Rough figures, taken from calculations and perturbed at random

wurtzite AlN, Zn on Al's site next to Zn on Al's site; approximate HSE06; position of the -1/-2 level above the VBM: 1.8 eV
monoclinic HfO2 (P21/c), Mg_Hf-S_O pair; approximate HSE06; thermodynamic 0/-2 level above the valence band: 2.38 eV